Properties predicted by machine learning for possibly hypothetical materials

| Crystal | Symmetry | System | Theory | Remark | Result |
|---|---|---|---|---|---|
| Li$_2$CaLu$_2$VF$_{15}$ | C2, #5 | - | ML-r²SCAN | - | high-frequency relative permittivity 2.42 |
| Cu3Au(111) on Zr-ended SrZrO3(101) (orthorhombic perovskite structure) | - | - | ML-r2SCAN+rVV10 with HSE06 band edges | - | Schottky barrier to the conduction band 2.16 eV |
| CaSb$_2$O$_6$ | P6$_3$/mcm, #193 | - | ML-r²SCAN | - | formation enthalpy -2.04 eV per atom |
| Ca$_2$MnIr$_3$Ge$_4$ | P$\bar{4}$m2, #115 | neutral missing calcium atom, in the calcium-rich limit | ML-r²SCAN | - | E$_{form}$ 3.53 eV |
| Sc20Ni15Pd2Rh3 | R-3m | - | ML-r2SCAN, quasi-harmonic to first order | - | r²SCAN orientation-averaged coefficient of linear thermal expansion at 300 K 11.7 ×10⁻⁶ K⁻¹ |
| CoSb$_2$O$_3$Cl$_2$ | P$\bar{1}$, #2 | for T = 300 K | ML-r2SCAN+U | - | phonon thermal conductivity of the isotopically pure crystal 1.92 W/(m K) |
| Cr$_8$Ge$_4$S$_5$O$_{15}$ | C2, #5 | - | ML-r2SCAN+U+rVV10 | - | conduction-band effective mass 2.9 m_0 |
| cubic SrHg (100) on a cubic ruthenium monosilicide (100) substrate | - | - | ML-r2SCAN+rVV10 with HSE06 band edges | this method failed a lab check | Schottky barrier to the conduction band 0.42 eV |
| Ta$_4$NiGe | I422, #97 | - | ML-r²SCAN | - | rigidity modulus 128 GPa |
| Mg$_2$Er on β-Ga$_2$O$_3$ (001) | - | - | ML-r2SCAN with HSE06 band edges | this method failed a lab check; 4f levels left out | Schottky barrier to the conduction band -0.14 eV |
| glassy La$_{0.7}$Si$_{0.3}$O$_{0.877}$N$_{0.515}$ | - | - | ML-r²SCAN | a learned potential made the glass | energy of formation per atom -2.64 eV per atom |
| glassy 63.1SiO$_2$–29.9MgO–7La$_2$O$_3$ (mol%) | - | - | ML-r²SCAN | a learned potential made the glass | energy of formation per atom -3.05 eV per atom |